These calculated values have been blurred a little, so none is exact

compound, symmetry, system, functional, remark, result
monoclinic HfO2, P21/c, nearest-neighbour configuration of S on the O sublattice and the H interstitial, approximate HSE06, a level of S_O–H_i may be missing, binding energy for S_O(0) + H_i(-1) → S_O–H_i(-1) 0.22 eV
wurtzite GaN, -, single Sc atom replacing Ga in the first coordination shell of one Si atom in place of a host Ga atom, approximate HSE06, -, "binding energy, neutral complex from neutral partners -0.12 eV"
diamond-cubic Ge, Fd-3m, N_Ge-Sn_Ge complex, approximate HSE06, -, fixed-charge binding energy for N_Ge(0) + Sn_Ge(0) → N_Ge–Sn_Ge(0) 0.46 eV
α-Al2O3, R-3c, substitutional Y on the Al sublattice beside Ga substituting for Al, approximate HSE06, -, binding energy of the neutral pair -0.15 eV
c-BN, -, C on B's site next to Si on B's site, approximate HSE06, -, binding energy (positive if they attract) (between neutral defects) 2.69 eV
2H-AlN, -, complex of a single C atom replacing N and Ge at a site normally held by Al at nearest-neighbour separation, approximate HSE06, -, stabilization energy of the pair in C_N(-1) + Ge_Al(-1) → C_N–Ge_Al(-2) 0.23 eV
4H-SiC, -, nearest-neighbour pair of Ge at a site normally held by Si and one Si atom in place of a host C atom, approximate HSE06, Ge_Si–Si_C(0) can rearrange into a lower defect, reaction energy gain for Ge_Si(0) + Si_C(0) → Ge_Si–Si_C(0) 0.08 eV
m-ZrO2, -, La_Zr-H_i pair, approximate HSE06, -, binding energy (attraction positive) for La_Zr(-1) + H_i(-1) → La_Zr–H_i(-2) -0.22 eV